Rough figures, taken from calculations and perturbed at random

Compound	Symmetry	Case	Functional	Migration enthalpy (within the (0 0 1) plane) [eV]
La2O3	P-3m1	mobile interstitial Na in charge state +1, hexagonal	approximate r2SCAN	1.47